* La3Cu3Si (space group C2/m): ML-r2SCAN free-carrier plasma frequency 2.17 eV
* Bi3AlO6 (space group Cmc21, No. 36): ML-r2SCAN shear modulus 33.2 GPa
* TmTaGe (001) (space group P4/nmm, No. 129): ML-r2SCAN surface formation energy 1.09 J/m²
* BaMgSnSb2 (space group Cmc21, No. 36): ML-r2SCAN+rVV10 heat of formation -0.68 eV atom⁻¹
* Ta in W at 900 K: ML-r2SCAN GB segregation free energy -0.19 eV
* amorphous Si34.3Al3.4O39.2N23: ML-r2SCAN (remark: a learned potential made the glass) formation energy per atom -2.13 eV atom⁻¹
* amorphous Al-Ba-Nb-O (cation ratio Al:Ba:Nb = 74:16:10): ML-r2SCAN with HSE06's shift (remark: a learned potential made the glass; this method failed a lab check) estimated Tauc band gap 4.80 eV
* Mg15NiO16 (space group R-3m, No. 166): ML-r2SCAN+U (remark: without LO-TO splitting) highest Γ-point phonon frequency 622 1/cm
* V2C deposited on InAs (110): ML-r2SCAN interfacial energy per unit area (γ_int) 1.42 J/m²
* Ca2Al12AgPd6Pt9 (space group Pm): ML-r2SCAN free-carrier plasma frequency 3.91 eV
* Pb0.5Sr0.5GeO3/Y0.5Bi0.5Al0.25Sc0.75O3 heterojunction (substrate: CaZrO3(001)): an ML model of a dielectric-dependent hybrid + SOC (remark: this method failed a lab check) conduction band offset of Y0.5Bi0.5Al0.25Sc0.75O3 with respect to Sr0.5Pb0.5GeO3 2.81 eV
* AlMoO(PO4)2 (space group P4/ncc, No. 130): ML-r2SCAN+U+rVV10 shear modulus 33.3 GPa
* SrZnAl3 (space group I4mm, No. 107): ML-r2SCAN compression modulus 61 GPa
* Be2AsBr (space group I-42d, No. 122): ML-r2SCAN+rVV10 effective mass (holes) 0.72 m₀
* Ni (111)/CaWO4 (001) (scheelite type): ML-r2SCAN+rVV10 with HSE06 band edges E_c − E_F at the interface 1.36 eV
* ScSi3C3N (space group R3m, No. 160): ML-r2SCAN estimated VBM–CBM gap 1.36 eV
* La15HS22 (space group C2, No. 5): ML-r2SCAN clamped-ion permittivity ε_∞ computed with the r2SCAN functional 6.40
* amorphous Si22.5Ta10.6O57.5N9.4: ML-r2SCAN with HSE06's shift (remark: a learned potential made the glass; this method failed a lab check) estimated Tauc band gap 4.28 eV
* Hf (space group P63/mmc), dilute As solute: ML-r2SCAN E_sol relative to the pure solute element -0.75 eV
* Cd4Hf3S10 (01-15) (space group R3, No. 146), from the bulk band edges: ML-r2SCAN+rVV10 E_vac − E_VBM 6.39 eV
* PdSeF6 (space group R3, No. 146), at a temperature of 300 K: ML-r2SCAN phonon thermal conductivity of the isotopically pure crystal 1.67 W m⁻¹ K⁻¹
* amorphous arsenic-tellurium-selenium (10 at.% As, 31 at.% Te and 59 at.% Se): ML-r2SCAN+D3 (remark: a learned potential made the glass) estimated band gap excluding tail states 1.20 eV
* Sn3Fe2Mo (space group Cmmm, No. 65): ML-r2SCAN free-carrier plasma frequency 3.11 eV
* Cs5KSr2CaAcCl15 (space group P21/c): ML-r2SCAN+rVV10 effective mass (holes) 10.5 m₀